Rough figures, taken from calculations and perturbed at random

1. WSe2 in P63/mmc, Ag_i, q = +1, bulk 2H: approximate HSE06 migration barrier (within the (0 0 1) plane) 0.42 eV
2. TiO2 in I41/amd, interstitial copper diffusion, anatase, charge +1: approximate r2SCAN rate-limiting migration barrier (in all three dimensions) 0.16 eV
3. zinc-blende ZnSe, diffusing Hf interstitials with charge +4: approximate HSE06 (remark: In r2SCAN a form with the displaced host atom further from the guest, or the host further rearranged, lies up to 0.1 eV below the lowest compact form) rate-limiting migration barrier (in all three dimensions) 0.95 eV
4. GaN in P63mc, interstitial Zn diffusion, wurtzite, charge +2: approximate r2SCAN hopping barrier for long-range diffusion (within the (0 0 1) plane) 1.05 eV
5. HfO2, interstitial Co, q = +2, monoclinic, unpaired electrons: 1: approximate r2SCAN (remark: If the spin changes on the way, to 3 unpaired electrons, the barrier in r2SCAN could be as low as 3.10 eV; If the spin changes on the way, to 3 unpaired electrons, the barrier in HSE06 could be as low as 2.89 eV) long-range migration barrier (along [1 0 1]) 3.34 eV
6. zinc-blende GaP, Pt atom at an interstitial site with charge 0: approximate HSE06 migration barrier (in all three dimensions) 0.94 eV
7. 3C-SiC, interstitial N, q = 0, unpaired electrons: 1: approximate r2SCAN energy barrier for diffusion (excluding formation) (in all three dimensions) 2.65 eV
8. LaAlO3, vacancy-mediated N_O (V_O partner) [+1], rhombohedral: approximate HSE06 activation energy for migration (in all three dimensions) 0.72 eV
9. hexagonal La2O3, Co on interstitial sites in charge state +1, unpaired electrons: 2: approximate r2SCAN kinetic barrier to long-range diffusion (within the (0 0 1) plane) 1.12 eV
10. SiO2, P_i^-1, α-quartz: approximate HSE06 migration enthalpy (along [0 0 1]) 1.17 eV
11. Ge, Cr_i^+1, diamond-cubic, unpaired electrons: 5: approximate r2SCAN migration barrier (in all three dimensions) 0.53 eV
12. quartz-type GeO2, C(i)^+4: approximate r2SCAN (remark: r2SCAN's barrier changed by +0.40 eV from the smaller supercell to the larger, so it may not be converged in the cell's size; In r2SCAN a form with the displaced host atom further from the guest, or the host further rearranged, lies up to 0.3 eV below the lowest compact form) migration enthalpy (in all three dimensions) 0.85 eV